CrGe/β-Ga2O3 (100) interface by ML-DFT (r2SCAN) → interfacial energy per unit area (γ_int) 2.0 J m-2
VP4/InAlP2 (001) interface by ML-DFT (r2SCAN) → interfacial energy per unit area (γ_int) 1.0 J m-2
Ni2Ga3/c-BN (110) interface by ML-DFT (r2SCAN) → interfacial energy per unit area (γ_int) 3.9 J m-2
VIr on InAlAs2(001) by ML-DFT (r2SCAN) → interfacial energy per unit area (γ_int) 1.2 J m-2
ZrGe2/InAs (100) interface by ML-DFT (r2SCAN) → interfacial energy per unit area (γ_int) 0.0 J m-2
HfMo2 on BeTe(110) by ML-DFT (r2SCAN) → interfacial energy per unit area (γ_int) 0.8 J m-2
HfB2/GaN (10-10) interface by ML-DFT (r2SCAN) → interfacial energy per unit area (γ_int) 1.6 J m-2
WIr3/β-Ga2O3 (100) interface by ML-DFT (r2SCAN) → interfacial energy per unit area (γ_int) 2.8 J m-2
NiGe on 3C-SiC(001) by ML-DFT (r2SCAN) → interfacial energy per unit area (γ_int) 1.7 J m-2
Gd5Si3/Ga2AsP (110) interface by ML-DFT (r2SCAN) → interfacial energy per unit area (γ_int) -1.0 J m-2
TiCo3/Ga2AsP (001) interface by ML-DFT (r2SCAN) → interfacial energy per unit area (γ_int) 0.9 J m-2
YIn3 on SiGe(001) by ML-DFT (r2SCAN) → interfacial energy per unit area (γ_int) 0.5 J m-2
Ti3Ga on c-BN(110) by ML-DFT (r2SCAN) → interfacial energy per unit area (γ_int) 2.0 J m-2
LaOs2 on AlP(001) by ML-DFT (r2SCAN) → interfacial energy per unit area (γ_int) -0.6 J m-2
ZrCr2/BP (001) interface by ML-DFT (r2SCAN) → interfacial energy per unit area (γ_int) 0.5 J m-2
MoNi4/GaN (0001) interface by ML-DFT (r2SCAN) → interfacial energy per unit area (γ_int) 2.1 J m-2
VB2/AlGaAs2 (001) interface by ML-DFT (r2SCAN) → interfacial energy per unit area (γ_int) 1.9 J m-2
RuGa/GaN (10-10) interface by ML-DFT (r2SCAN) → interfacial energy per unit area (γ_int) 1.7 J m-2
ScIr/AlAs (001) interface by ML-DFT (r2SCAN) → interfacial energy per unit area (γ_int) 0.7 J m-2
HfMo2/AlGaN2 (000-1) interface by ML-DFT (r2SCAN) → interfacial energy per unit area (γ_int) -0.5 J m-2
VIr/Cd2SeTe (110) interface by ML-DFT (r2SCAN) → interfacial energy per unit area (γ_int) 1.4 J m-2
RuB2/Si (100) interface by ML-DFT (r2SCAN) → interfacial energy per unit area (γ_int) 1.2 J m-2
Ti3Pd5 on diamond(110) by ML-DFT (r2SCAN) → interfacial energy per unit area (γ_int) 3.3 J m-2
Nb3Rh on Si(111), with segregated Mg by ML-DFT (r2SCAN) → interfacial energy per unit area (γ_int) -0.1 J m-2